crystal & space group & theory & CBM effective mass [m_0] \\
\hline
C6H5ClN2O2 & No. 2 & ML-r²SCAN+rVV10 & 5.9 \\
Ge(PO4)(OH) & No. 15 & ML-DFT (r2SCAN) & 0.50 \\
CsSnF2Br & No. 2 & ML-r²SCAN+rVV10 & 0.91 \\
Cr4SeS5 & No. 29 & ML-r²SCAN+rVV10 & 1.34 \\
Sn2ZrS6 & No. 12 & ML-r²SCAN+rVV10 & 0.59 \\
Hf2AlPt6IO17 & No. 166 & ML-r²SCAN+rVV10 & 1.52 \\
Pd2(SeO3)(TeO3) & No. 6 & ML-r²SCAN+rVV10 & 1.49 \\
Li3Tl3VCl8 & No. 166 & ML-r²SCAN+U+rVV10 & 0.62 \\
Sr6Pd5O15 & C2 & ML-DFT (r2SCAN) & 6.6 \\
normal spinel CoGa2O4 & - & ML-r²SCAN+U & 0.30 \\
Ag4I2BrCl & No. 121 & ML-r²SCAN+rVV10 & 0.247 \\
ZnCdP2O7 & No. 3 & ML-DFT (r2SCAN) & 0.46 \\